Machine-learning estimates, not calculations

Compound; Space group; Case; Theory; Remark; Result
monoclinic ZrO2; P21/c; Ca on the Zr sublattice in the first coordination shell of the Hf_Zr substitutional defect; estimated HSE06; -; neutral complex dissociation energy 0.02 eV
wurtzite BeO; -; substitutional silver on the beryllium sublattice paired with selenium at an oxygen site; ML-HSE06; shallow levels aren't counted; 0/-1 level below the conduction band minimum 6.12 eV
wurtzite AlN; -; C_N-Cd_Al pair; ML-predicted HSE06; -; association energy for C_N(0) + Cd_Al(0) → C_N–Cd_Al(0) 1.16 eV
bulk 2H-MoS2; -; carbon atom occupying a molybdenum site paired with sodium at a molybdenum site; estimated HSE06; -; binding energy of the pair in charge state -2 1.37 eV
4H-SiC; -; substitutional As on the Si sublattice next to Mn in place of one C atom; surrogate HSE06; -; binding energy (Fermi level at the conduction band's bottom) 1.32 eV
wurtzite GaN; P63mc; complex of N at an interstitial site and Sc at a site normally held by Ga at nearest-neighbour separation; surrogate HSE06; shallow levels aren't counted; thermodynamic charge transition level (+2/+1) from the valence band 0.4 eV
C; Fd-3m; migration of interstitial Sb, diamond-cubic, charge +3; surrogate HSE06; -; migration barrier 5.69 eV
zinc-blende CdTe; -; +3 state of interstitial P; ML-predicted HSE06; -; diffusion barrier 1.13 eV
quartz-type GeO2; -; Cu_Ge-Y_Ge complex; ML-predicted HSE06; shallow levels aren't counted; transition level for -1/-2 relative to the VBM 2.95 eV
monoclinic HfO2; -; In on Hf's site next to interstitial O; surrogate HSE06; -; binding energy with the Fermi level at mid-gap -0.25 eV
zinc-blende GaAs; F-43m; W_Ga-H_i complex; ML-predicted HSE06; shallow levels aren't counted; transition level above valence band (+1/0) 0.76 eV
β-Si3N4; P63/m; P on N's site next to interstitial vanadium (V, which isn't a vacancy); ML-predicted HSE06; -; binding energy (positive if they attract) (Fermi level at the valence band's top) -0.53 eV
InP; F-43m; interstitial Y diffusion, zinc-blende, charge +3; surrogate HSE06; -; migration enthalpy 1.7 eV
diamond-cubic Ge; Fd-3m; In on Ge's site next to Sr on Ge's site; estimated HSE06; -; fixed-charge binding energy (q = 0) 0.89 eV
alpha-quartz SiO2; P3221; extra, interstitial Cu atom paired with an extra, interstitial Na atom; ML-estimated HSE06; shallow levels aren't counted; transition level above valence band (+3/+2) 0.91 eV
silicon; -; nearest-neighbor pair of Bi replacing a Si atom and Ag on the Si site; surrogate HSE06; -; reaction energy gain for Ag_Si(-1) + Bi_Si(0) → Ag_Si–Bi_Si(-1) 1.21 eV
bixbyite In2O3; -; Mg on In's site next to S on O's site; ML-HSE06; shallow levels aren't counted; (+5/+3) level measured from the valence band maximum 1.1 eV
rhombohedral LaAlO3; R-3c; C_La-Cl_i pair; ML-predicted HSE06; -; neutral binding energy 3.11 eV
HfZrO4; Pc; nearest-neighbour pair of substitutional W on the Zr site and interstitial Li, an ordered alloy; surrogate HSE06; -; pair binding energy (W_Zr(-3) + Li_i(0) → W_Zr–Li_i(-3)) 1.11 eV
zinc-blende GaP; F-43m; Al_Ga-C_Ga complex; ML-predicted HSE06; shallow levels aren't counted; 0/-1 level below the conduction band minimum 0.63 eV
cuprite Cu2O; -; S interstitial, q = +2; ML-predicted HSE06; -; long-range migration barrier 1.06 eV
β-Ga2O3; -; iron atom occupying a gallium site next to interstitial sodium; ML-estimated HSE06; -; pair binding energy at total charge +2 -0.26 eV
zinc-blende SiGe; -; O_i defect directly beside one S atom in place of a host Ge atom, an ordered alloy; ML-HSE06; -; binding energy of the neutral pair 0.71 eV
Al2O3; R-3c; 0 state of W atom at an interstitial site, corundum; ML-r2SCAN; -; migration barrier 2.6 eV
zinc-blende ZnSe; F-43m; C_Zn-C_Zn complex; ML-estimated HSE06; -; binding energy for C_Zn(0) + C_Zn(0) → C_Zn–C_Zn(0) 1.65 eV
h-BN; P63/mmc; nearest-neighbor pair of Ga on the N site and an Al atom occupying a B site; surrogate HSE06; -; binding energy (attraction positive) for Al_B(0) + Ga_N(0) → Al_B–Ga_N(0) 1.05 eV
AlAs; F-43m; Re atom at an interstitial site, q = +1, zinc-blende; ML-predicted r2SCAN; -; migration barrier 1.17 eV
rutile SnO2; -; Al at a Sn site paired with a Ni atom occupying a Sn site; ML-predicted HSE06; -; binding energy of the pair in charge state -3 -0.69 eV